formula  symmetry  system  functional  remark  result
Ta2Nb3In3Ni3S11  P1  -  ML-hybrid DFT (HSE06)  -  estimated band gap E$_{g}$ 0.28 eV
tetragonal intermetallic AgAuAl(1 1 0) surface  I4mm, No. 107  -  ML-DFT (r2SCAN)  -  workfunction 4.66 eV
Bi6HfO8(PO4)2  C2  Al on Hf's site, in the growth that favours it most  ML-r2SCAN with HSE06 band edges  further charges may be stable  formation energy for E$_{F}$ in the middle of the band gap 0.14 eV
Ba3Bi2MgO9  P63/mmc  -  ML-DFT (r2SCAN)  -  E$_{f}$ -2.17 eV/atom
rhombohedral barium cobalt osmium oxide (Ba$_{4}$CoOs$_{2}$O$_{12}$)  R$\bar{3}$m, No. 166  -  ML-r2SCAN+U  -  intraband plasma frequency 0.64 eV
La2Hf3Zr3Sb2C6  Cm  -  ML-DFT (r2SCAN)  -  E$_{f}$ -0.86 eV/atom
triclinic CsKSi$_{3}$BP$_{9}$  P1, No. 1  -  ML-hybrid DFT (HSE06)  without LO-TO splitting  ω$_{max}$(Γ) 646 cm^-1
Cu3P  Pmmm  -  ML-DFT (r2SCAN)  -  bulk modulus K 137 GPa
Mg2PdPt5  Pbam  -  ML-DFT (r2SCAN)  -  intraband plasma frequency 5.22 eV
orthorhombic intermetallic MgAg$_{4}$Zn$_{8}$  Pmm2, No. 25  -  ML-DFT (r2SCAN)  -  E$_{f}$ -0.02 eV/atom
triclinic Ca$_{3}$LuNbSe$_{3}$O$_{16}$(1 $\bar{1}$ 2) surface  P$\bar{1}$, No. 2  -  ML-DFT (r2SCAN)  -  specific surface energy 0.59 J m⁻²
Rb2ScAlGe2Cl12  P21  -  ML-r2SCAN+rVV10  -  effective mass of holes 8.9 m_e
monoclinic strontium zirconium oxide (SrZr$_{2}$O$_{5}$)  P2$_{1}$/c, No. 14  -  ML-DFT (r2SCAN)  -  low-frequency dielectric constant 22.0
palladium ditelluride/single-layer phosphorene contact  -  -  ML-r2SCAN+rVV10  -  W$_{ad}$ (unrelaxed) 0.33 J m⁻²
cubic ordered Ti$_{0.5}$Zr$_{0.5}$W(1 1 0) surface  Fm$\bar{3}$m, No. 225  -  ML-DFT (r2SCAN)  -  workfunction 4.37 eV
amorphous SiO2/HfO2 with an oxide layer of 75% Zr and 25% Sr  -  -  ML-DFT (r2SCAN)  a learned potential made the glass; this method failed a lab check; the HfO2 is largely crystalline  threshold voltage shift ΔV$_{th}$ -0.417 V
monoclinic zirconium platinum germanide (ZrPt$_{9}$Ge$_{3}$)  C2/m, No. 12  -  ML-DFT (r2SCAN)  -  intraband plasma frequency 3.19 eV
rhombohedral Mg$_{2}$Si$_{7}$Te$_{10}$(0001) surface  R$\bar{3}$m, No. 166  -  ML-DFT (r2SCAN)  -  workfunction 5.03 eV
tetragonal intermetallic VRh$_{6}$Zn  P4/mmm, No. 123  -  ML-DFT (r2SCAN)  -  intraband plasma frequency 4.99 eV
fluorite-type strontium fluoride (111) covered by cerium(111)  -  -  ML-r2SCAN+rVV10  this method failed a lab check  separation work 0.64 J m⁻²
film of a-Ta$_{0.7}$La$_{0.3}$O$_{2.2}$ on gallium nitride  -  -  ML-r2SCAN with hybrid band edges  a learned potential made the glass; this method failed a lab check  conduction-edge offset (Ta$_{0.7}$La$_{0.3}$O$_{2.2}$ relative to GaN) 1.59 eV
RbPCl4  C2/m, monoclinic  -  ML-vdW-DF3-opt2  -  estimated band gap E$_{g}$ 3.16 eV
non-crystalline Ta$_{0.67}$Al$_{0.22}$Nb$_{0.11}$O$_{2.28}$  -  -  ML-r2SCAN+rVV10  a learned potential made the glass  mass density (ρ) 6.43 g cm⁻³
monoclinic gadolinium niobate (110)/tetragonal silver aluminum selenide (101) heterojunction  -  -  ML-r2SCAN+rVV10 with HSE06 band edges  4f levels left out  valence band offset (GdNbO$_{4}$ relative to AgAlSe$_{2}$) -2.19 eV
monoclinic Ho$_{4}$SnTe$_{8}$Pb  C2, No. 5  -  ML-DFT (r2SCAN)  -  low-frequency dielectric constant 35.8
monoclinic FeBr$_{2}$·4H$_{2}$O  P2$_{1}$/c, No. 14  -  ML-hybrid DFT (HSE06)  without LO-TO splitting  ω$_{max}$(Γ) 3775 cm^-1
Mg5Al4Ga6Sn5O30  R3  -  ML-DD-r2SCANH with spin-orbit coupling  -  estimated band gap E$_{g}$ 6.04 eV
non-crystalline Hf$_{0.35}$Y$_{0.29}$Si$_{0.27}$Ta$_{0.09}$O$_{1.9}$  -  -  ML-r2SCAN+rVV10  a learned potential made the glass  Young modulus 108 GPa
monoclinic zirconium tin selenide (Zr$_{3}$Sn$_{2}$Se$_{8}$)  C2/m, No. 12  Nb dopant on a Zr site  ML-r2SCAN+rVV10 with HSE06 band edges  further charges may be stable  (-/0) defect level above the top of the valence band 0.74 eV
Hf$_{5}$Ga$_{3}$/indium phosphide (110)  -  -  ML-DFT (r2SCAN)  -  interfacial energy -0.40 J m⁻²
monoclinic neodymium cobalt aluminum oxide (Nd$_{2}$CoAlO$_{6}$)  P2$_{1}$/c, No. 14  (0 1 1) face  ML-DFT (r2SCAN)  4f levels left out  IP 4.68 eV
In0.0625Ga0.9375As/ZnSe on Ge(110)  -  -  ML-HSE06 with spin–orbit coupling  this method failed a lab check  conduction band offset (ZnSe relative to In$_{0.0625}$Ga$_{0.9375}$As) 0.13 eV